# ML estimates (not first-principles results)

antimony oxysulfide (Sb2OS2) (P4/nmm)
functional: ML-HSE06 with spin-orbit coupling
predicted bandgap energy: 0.2 eV

β-AlGa0.5In0.5O3/β-AlGa0.75In0.25O3 heterojunction, pseudomorphic on β-In0.5Ga1.5O3(010)
functional: an ML model of a dielectric-dependent hybrid + SOC
remark: this method failed a lab check
electron barrier from β-AlIn0.5Ga0.5O3 into β-AlIn0.25Ga0.75O3: 0.4 eV

Hf2CuLaN4 (Cmcm), neutral vacancy on the N sublattice, N-rich growth conditions
functional: ML-r²SCAN
formation enthalpy: 2.2 eV

amorphous niobium silicon oxide (Si/(Nb+Si) = 0.09)
functional: ML-r2SCAN with HSE06's shift
remark: a learned potential made the glass; this method failed a lab check
predicted Eg (Tauc): 4.2 eV

Ba7As4O (C2/m), O-site Br
functional: ML-HSE
remark: further charges may be stable
E(+/0) - E_VBM: 1.5 eV

W2AlLiN4 (P-3m1), (0001) facet
functional: ML-r²SCAN
E_vac − E_VBM: 1.8 eV

amorphous Ge–Si–Se (9 at.% Ge, 15 at.% Si and 76 at.% Se)
functional: an ML model of a learned potential
dens.: 3.5 g/cm^3

Pm-3m YPt3(100) on F-43m CdSe(110)
functional: ML-r2SCAN+rVV10 with HSE06 band edges
remark: this method failed a lab check
n-SBH: -0.1 eV

amorphous PbNbAlLaOx (Pb:Nb:Al:La = 47:28:16:9)
functional: ML-r2SCAN+rVV10
remark: a learned potential made the glass
per-atom formation energy: -2.5 eV/atom

LaSrPSe (Pbcm), (120) facet
functional: ML-r²SCAN
surface energy σ: 0.6 J/m^2

Al3Zn4NiCa2 (P-4m2)
functional: ML-r²SCAN
bulk modulus: 68 GPa

magnesium metastannate (MgSnO3) (Pnma), vacancy on the O sublattice, defect formation energy minimized over growth conditions
functional: ML-r2SCAN with HSE06 band edges
remark: further charges may be stable
midgap formation energy: 0.3 eV

β-Al0.5In0.25Ga1.25O3/β-In0.25Al0.75GaO3 heterojunction, pseudomorphic on β-Al0.5Ga1.5O3(001)
functional: an ML model of a dielectric-dependent hybrid + SOC
remark: this method failed a lab check
hole barrier from β-Al0.5In0.25Ga1.25O3 into β-Al0.75In0.25GaO3: 0.1 eV

Li4Mn2O5 (Fddd)
functional: ML-r2SCAN+U and HSE06
static dielectric constant ε0: 13

Ge0.75Si0.25/Sn0.0625Si0.9375 heterojunction, pseudomorphic on Ge(110)
functional: ML-HSE06 + SOC
remark: this method failed a lab check
electron barrier from Si0.25Ge0.75 into Si0.9375Sn0.0625: -0.4 eV

Sr3MgAl8 (R3m)
functional: ML-r²SCAN
bulk modulus: 54 GPa